Approximate values from a learned model for known or invented materials (not simulated directly)

crystal & space group & case & functional & remark & defect formation energy ΔH_D,q (q = 0, E_F = E_V) [eV] \\
\hline
Sc6TeO12 & R-3, No. 148 & V_Te center, under the most favorable growth conditions for the defect & ML-r2SCAN with HSE06 band edges & further charges may be stable & 8.85 \\
Y2SiTe4 & R-3m, No. 166 & Zn_Y center, under the most favorable growth conditions for the defect & ML-r2SCAN with HSE06 band edges & further charges may be stable & 1.12 \\
Ni5CoO6 & C2/m & F on O's site, in the growth that favours it most & ML-r2SCAN with HSE06 band edges & further charges may be stable & 2.33 \\
ordered GaSb0.5P0.5 & I-42d, No. 122 & Sb_i center, under the most favorable growth conditions for the defect & ML-r2SCAN+rVV10 with HSE06 band edges & further charges may be stable & 4.01 \\
Hf2TiS6 & C2/m, No. 12 & F_S center, under the most favorable growth conditions for the defect & ML-r2SCAN+rVV10 with HSE06 band edges & further charges may be stable & 0.67 \\
Na2HfGe2O7 & P-1, No. 2 & V_Hf center, under the most favorable growth conditions for the defect & ML-r2SCAN with HSE06 band edges & further charges may be stable & 7.32 \\
Sr3(SbO4)2 & R-3m, No. 166 & F_O center, under the most favorable growth conditions for the defect & ML-r2SCAN with HSE06 band edges & further charges may be stable & 1.67 \\
anti-K2NiF4-type Ca4Bi2O & - & Pb_Bi center, under the most favorable growth conditions for the defect & ML-r2SCAN+rVV10 with HSE06 band edges & further charges may be stable & 0.70 \\
AlPS4 & I-4, No. 82 & Cl_S center, under the most favorable growth conditions for the defect & ML-r2SCAN with HSE06 band edges & further charges may be stable & 1.48 \\
K4As4Se3O9 & P21/c, No. 14 & Ca_K center, under the most favorable growth conditions for the defect & ML-r2SCAN with HSE06 band edges & further charges may be stable & 1.89 \\
BaMg5As4 & P-3m1 & Sc on Ba's site, in the growth that favours it most & ML-r2SCAN with HSE06 band edges & further charges may be stable & 1.07 \\
CeCuTeS & P21/c, No. 14 & Te_S center, under the most favorable growth conditions for the defect & ML-r2SCAN with HSE06 band edges & further charges may be stable & 0.48 \\
Y2WO6 & P212121, No. 19 & N_O center, under the most favorable growth conditions for the defect & ML-r2SCAN with HSE06 band edges & further charges may be stable & 2.60 \\
CaS & Fm-3m & Br on S's site, in the growth that favours it most & ML-r2SCAN with HSE06 band edges & further charges may be stable & 0.49 \\
WSe2 & P63/mmc, No. 194 & N_Se center, under the most favorable growth conditions for the defect & ML-r2SCAN+rVV10 with HSE06 band edges & further charges may be stable & 1.41 \\
La3CuSiSe7 & P63 & P on Si's site, in the growth that favours it most & ML-r2SCAN+rVV10 with HSE06 band edges & further charges may be stable & 0.80 \\
tetragonal PtS & - & H_i center, under the most favorable growth conditions for the defect & ML-r2SCAN with HSE06 band edges & further charges may be stable & 1.70 \\
BiPO4 & P21/m, No. 11 & Pb_Bi center, under the most favorable growth conditions for the defect & ML-r2SCAN with HSE06 band edges & further charges may be stable & 1.26 \\
AsCS3 & Pnma, No. 62 & S_As center, under the most favorable growth conditions for the defect & ML-r2SCAN+rVV10 with HSE06 band edges & further charges may be stable & 1.11 \\
GaAs & F-43m, No. 216 & C_As center, under the most favorable growth conditions for the defect & ML-r2SCAN with HSE06 band edges & further charges may be stable & 2.14 \\
HgZnTeSe & R3m, No. 160 & Hg_Zn center, under the most favorable growth conditions for the defect & ML-r2SCAN+rVV10 with HSE06 band edges & further charges may be stable & 0.06 \\
BaZn2Se3 & Ibam & interstitial Zn, in the growth that favours it most & ML-r2SCAN with HSE06 band edges & further charges may be stable & 2.37 \\
Ta2Ni3S8 & Pbam, No. 55 & Co_Ni center, under the most favorable growth conditions for the defect & ML-r2SCAN with HSE06 band edges & further charges may be stable & 0.65 \\
TlAlCaS3 & P21/m & Li on Ca's site, in the growth that favours it most & ML-r2SCAN with HSE06 band edges & further charges may be stable & 0.84 \\
ordered Cd0.5Mg0.5S & Cm, No. 8 & Al_Mg center, under the most favorable growth conditions for the defect & ML-r2SCAN+rVV10 with HSE06 band edges & further charges may be stable & 0.92 \\
RbMgF3 & Pm-3m, No. 221 & V_F center, under the most favorable growth conditions for the defect & ML-r2SCAN with HSE06 band edges & further charges may be stable & 1.45 \\
Ge3SSe2 & P3m1, No. 156 & C_Se center, under the most favorable growth conditions for the defect & ML-r2SCAN+rVV10 with HSE06 band edges & further charges may be stable & 2.60 \\
LiPrO2 & P21/c, No. 14 & N_O center, under the most favorable growth conditions for the defect & ML-r2SCAN with HSE06 band edges & further charges may be stable & 1.71 \\
ordered Mg0.2Cd0.8Te & I-4m2, No. 119 & F_Te center, under the most favorable growth conditions for the defect & ML-r2SCAN+rVV10 with HSE06 band edges & further charges may be stable & 2.56 \\
BiNbO4 & I41/a & Er on Bi's site, in the growth that favours it most & ML-r2SCAN with HSE06 band edges & further charges may be stable & 0.25 \\
CaMoO4 & Cc & interstitial O, in the growth that favours it most & ML-r2SCAN with HSE06 band edges & further charges may be stable & 2.52 \\
Bi2Ge2O7 & Fd-3m, No. 227 & V_Bi center, under the most favorable growth conditions for the defect & ML-r2SCAN with HSE06 band edges & further charges may be stable & 4.27 \\